A fitted model's guesses for possibly hypothetical materials:

We ran ML-DFT-r2SCAN on Be₂₇PoS₂₆ (F4̄3m) and found that its effective mass of a hole (m*h) is 0.85 m_0.